Ti2Pt2Au (space group P4/mbm)
functional: ML-r2SCAN
elastic constant C13: 142 GPa

Mg6Tl3B10 (magnesium thallium boride) (space group C2/m)
functional: ML-r2SCAN
elastic constant C13: 17 GPa

HgF2 (mercury fluoride) (space group P42/mnm)
functional: ML-r2SCAN
elastic constant C13: 70 GPa

W2GaZn intermetallic (space group P21/m)
functional: ML-r2SCAN
elastic constant C13: 132 GPa

Nb3WSe8 (niobium tungsten selenide) (space group Cm)
functional: ML-r2SCAN+rVV10
elastic constant C13: 19 GPa

MgIn4Ca5 intermetallic (space group P4/mmm)
functional: ML-r2SCAN
elastic constant C13: 28 GPa

Pt2Ir3Si5 (space group Ibam)
functional: ML-r2SCAN
elastic constant C13: 161 GPa

C18H16N4O2S (space group P1)
functional: ML-r2SCAN+rVV10
elastic constant C13: 9 GPa

Ca4Rh3Zn intermetallic (space group Pmm2)
functional: ML-r2SCAN
elastic constant C13: 36 GPa

Pd2InAl2 (space group P-3m1)
functional: ML-r2SCAN
elastic constant C13: 78 GPa

Hf2NiSi (space group P21/m)
functional: ML-r2SCAN
elastic constant C13: 113 GPa

Sn2Pd4GaCu3 intermetallic (space group P-4m2)
functional: ML-r2SCAN
elastic constant C13: 128 GPa

Ca11Al4As33Pd2 (space group Cm)
functional: ML-r2SCAN
elastic constant C13: 35 GPa

Mg2Fe17C3 (space group R-3m)
functional: ML-r2SCAN
elastic constant C13: 87 GPa

KFeS4C4N4 (space group I-4)
functional: ML-r2SCAN
elastic constant C13: 3 GPa

La2YCoGe5 (lanthanum yttrium cobalt germanide) (space group Pnma)
functional: ML-r2SCAN
elastic constant C13: 45 GPa

MoBaSbO6 (space group P312)
functional: ML-r2SCAN
elastic constant C13: 47 GPa

Ir3AlGa2 (space group P4/mmm)
functional: ML-r2SCAN
elastic constant C13: 200 GPa

Zr2TaRu5Si2 (zirconium tantalum ruthenium silicide) (space group P4/mbm)
functional: ML-r2SCAN
elastic constant C13: 164 GPa

Ti6NiIr2 intermetallic (space group P-3m1)
functional: ML-r2SCAN
elastic constant C13: 124 GPa

Ti2S2AsSe (space group P4mm)
functional: ML-r2SCAN
elastic constant C13: 41 GPa

ordered Sc4.125Al0.875N4 (space group I4/mmm)
functional: ML-r2SCAN
elastic constant C13: 90 GPa

Ta2NiS6 (tantalum nickel sulfide) (space group Cc)
functional: ML-r2SCAN+rVV10
elastic constant C13: 16 GPa

SrLaAu intermetallic (space group C2/m)
functional: ML-r2SCAN
elastic constant C13: 19 GPa